Estimates, from a fitted model

Columns: ML-estimated elastic constant C12 [gigapascals]; ML-estimated compression modulus [GPa]; ML-estimated ΔH_f [eV atom⁻¹]; ML-estimated linear thermal expansion coefficient [10⁻⁶ K⁻¹]; ML-estimated Debye temperature [K]
FeBiCu2, 80, 90, 0.12, 17.7, 203
LaGe3 [Pm-3m], 48, 67, -0.57, 15.3, 282
Mo3Sb6.5C0.5, 76, 122, -0.06, 10.6, 294
Cd0.6Be0.4I2, 11, 15.3, -0.69, 23.2, 119
Ti0.95Hf0.05, 80, 105, -0.03, 8.5, 374
Zn2Si [Fm-3m], 49, 77, -0.05, 14.1, 404
Ni0.9Au0.1, 130, 187, -0.02, 12.9, 391
Al0.8Co6.32W0.8096Au0.0704, 160, 205, -0.09, 11.1, 446
Co0.9Ru0.1F3, 9, 25.8, -2.1, 19.7, 331
Tc2TeBr12, 7.4, 11.3, -0.46, 32.5, 118
NdGdO3, 100, 141, -3.8, 9.9, 393
Nb2B5Ir4, 180, 302, -0.53, 6.9, 340
Ni0.96Zn0.04, 140, 184, -0.02, 13.3, 458
YTi [Pm-3m], 46, 60, -0.02, 9.1, 279
Cl0.2Ta0.8, 110, 154, -0.43, 9.4, 255
Mo5GeB2, 160, 272, -0.36, 7.6, 484
Ti0.8V0.2, 90, 105, 0.00, 9.0, 294
LiMgBr3, 17, 24.2, -1.8, 35.7, 213
FeH3 (iron trihydride), 54, 107, 0.08, 16.1, 734
Fe0.46Ni3.54, 150, 187, -0.08, 12.1, 457
SrCdBr3Cl, 19, 27.0, -1.8, 24.2, 165
RbBaF3, 22, 38.0, -3.6, 22.9, 245
K2PdBr6, 13, 16.2, -1.1, 41.2, 142
TbAl2Ni2C, 100, 138, -0.60, 10.2, 407